Learned estimates of DFT results for real and hypothetical materials

With ML-r2SCAN, we obtain for the ScTaO₄(1 1 1̄) surface [#14] an ionization potential of 7.61 eV.
Calculations on an Ag₃Sn(100)/TiSi(001) junction, lattice match 4 with ML-r2SCAN+rVV10 (remark: this method failed a lab check) yield a work of separation per unit area of 1.91 J/m^2.
Calculations on TmScRh₂Te₂ [#122] with ML-r2SCAN+rVV10 yield a hole effective mass of 0.279 m_0.
With ML-HSE06, we obtain for MnGeMo3PbO13 [P-1] a predicted bandgap of 3.28 eV.
Calculations on an amorphous SiO₂/HfO₂ gate stack with 75% Ti–25% Hg oxide dipole layer with ML-r2SCAN (remark: a learned potential made the glass; this method failed a lab check; the HfO2 is largely crystalline) yield a Vt shift of -0.425 V.
With ML-RPBE, we obtain for the (11-1) surface of CuP2S6 [C2/c] a ΔE_N (RPBE) of 1.56 eV.
With ML-r2SCAN, we obtain for VCo₆Si [#123] a predicted bandgap of 0.00 eV.
Calculations on BiClF₈ [#2] with ML-r2SCAN+rVV10 yield a shear modulus of elasticity of 7.6 GPa.